Compound, Space group, Case, Theory, Remark, Result
La2RhAuGa4, Amm2, -, ML-r²SCAN, -, predicted E_gap 0.00 eV
Au₂Pd₂Ag₂CoZn, Pmma, -, ML-r²SCAN, -, bulk modulus K 143 GPa
"InAlAs (81.25% In)/In₀.₈₇₅Al₀.₁₂₅As₀.₈₇₅Sb₀.₁₂₅ heterojunction, coherently strained to (001)-oriented In₀.₆₈₇₅Ga₀.₃₁₂₅Sb", -, -, ML-HSE06+SOC, this method failed a lab check, valence-band offset (first layer minus the second layer) -0.08 eV
FrCsO(311̄) surface, C2/m, from the bulk band edges, ML-r²SCAN, -, ionization potential 2.14 eV
Al₃MgDy₄B₁₆, Pmm2, -, ML-r²SCAN, -, formation enthalpy -0.56 eV atom⁻¹
TiV8, I4/mmm, "neutral V vacancy, V-rich", ML-r²SCAN, -, formation enthalpy 2.14 eV
Si0.65625Ge0.34375/Si0.15625Ge0.84375 on Si0.03125Ge0.96875(001), -, -, ML-HSE06+SOC, this method failed a lab check, conduction-band offset (second layer minus the first layer) 0.50 eV
"a-Ta-Al-O-N (cation ratio Ta:Al = 83:17, N/(N+O) = 0.46)", -, -, ML-r2SCAN+rVV10, a learned potential made the glass, modulus of elasticity 143 GPa